| compound | space group | case | functional | remark | result |
|---|---|---|---|---|---|
| cubic MgRuSb | F-43m | - | ML-r2SCAN+rVV10 | - | plasmonic FOM (−Re ε/Im ε) at 633 nm 0.28 |
| orthorhombic Sn4TeSe3(001) | Pmm2 | from the bulk band edges | ML-r2SCAN+rVV10 | - | conduction band minimum below the vacuum level 3.92 eV |
| tetragonal Sr2Co3NiAl4 | P-4m2 | - | ML-DFT-r2SCAN | - | interband ε_2 at 2 eV 16.2 |
| triclinic Y10V3S6N3O12 | P-1 | substitutional Ti on the vanadium site (Ti_V) | ML-r2SCAN, against HSE06's band edges | - | depth of the deepest CTL from the closest band edge 0.54 eV |
| trigonal Zn2Co3 | P31 | - | ML-DFT-r2SCAN | - | electrical resistivity times electron MFP 13.3 ×10⁻¹⁶ Ω m² |
| trigonal Lu6NiSi2Se14 | P3 | - | ML-DFT-r2SCAN | - | effective mass of electrons along the crystallographic c axis 5.0 m₀ |
| triclinic Mg3Be4ON4 | P1 | T = 300 K | ML-DFT-r2SCAN | - | heat capacity at constant volume (C_v) 2.98 MJ/(m³ K) |
| Mn3Ir2Al2 | Pm | - | ML-DFT-r2SCAN | - | magnetization M 0.000 μB per atom |
| SnZnO3 | P21/m | - | ML-r2SCAN+U | - | estimated smallest valence-to-conduction band separation at the same k-point 1.94 eV |
| orthorhombic C5H7FO2 | P212121 | - | ML-r2SCAN + spin-orbit coupling | - | r2SCAN E_g w/ SOC 5.47 eV |
| a-As0.35S0.23Ge0.21Se0.21 | - | - | ML-r2SCAN+rVV10 | a learned potential made the glass | ⟨CN⟩ 2.8 |
| tetragonal Sr2NiRhO6 | I4/m | - | ML-DFT-r2SCAN | - | energy separation between the two highest valence bands 0.009 eV |
| SrMn3 | I4mm | - | ML-DFT-r2SCAN | - | energy gain of the FM state over the most stable alternative spin configuration -190 meV per magnetic atom |
| orthorhombic YScAs6S12 | Fmm2 | - | ML-r2SCAN+rVV10 | - | phonon contribution to the Helmholtz free energy (T = 298 K) -12 meV/atom |
| hexagonal NdAuCd | P-62m | - | ML-DFT-r2SCAN | - | interband ε_2 at 1.5 eV 20.1 |
| rhombohedral SrGaSnCl | R3m | - | ML-DFT-r2SCAN | - | Young's modulus 51 GPa |
| tetragonal U3FeCu3B2O18 | P42nm | - | ML-r2SCAN+U shifted to the HSE06 gap | - | real part of the refractive index at 589 nm with the electric field perpendicular to c 2.95 |
| monoclinic Na3V3CrSi2O12 | P21 | - | ML-r2SCAN+U shifted to the HSE06 gap | - | optical constant n at 589 nm 1.97 |
| CoSeF | P2/m | (110) surface | ML-DFT-r2SCAN | - | mean in-plane tensile surface stress 0.55 N/m |
| orthorhombic F10C9 | C222 | - | ML-DFT-r2SCAN | - | Young's modulus 11.6 GPa |
| Li2TlZn2F7 | I4/mmm | - | ML-DFT-r2SCAN | - | m* of holes parallel to the (001) plane 1.26 m₀ |
| orthorhombic KTe3Br3F | Pnma | - | ML-r2SCAN + spin-orbit coupling | - | k-linear conduction-band spin-splitting coefficient 0.0000 eV Å |
| tetragonal AlRh12In3 | P4/mmm | - | ML-DFT-r2SCAN | - | real part of the dielectric function at 633 nm -17.4 |
| monoclinic Ti2Ir2MnSb | Pm | - | ML-DFT-r2SCAN | - | estimated E_gap with SO coupling 0.41 eV |